Machine-learning estimates, not calculations

Cs<sub>2</sub>O(0001) on a Ta<sub>2</sub>O<sub>5</sub>(111) substrate was studied in ML-predicted r2SCAN+rVV10, where its W<sub>sep</sub> equals 0.57 J/m².